# Neural-network predictions for possibly hypothetical materials

ML-r2SCAN predicts that Nd<sub>2</sub>Pt<sub>3</sub>Ge<sub>5</sub> (space group Ibam) has an elastic constant C<sub>66</sub> of 57.1 GPa. ML-r2SCAN gives La2Al5Ga (space group Cmcm) an elastic constant C<sub>66</sub> of 49.0 GPa.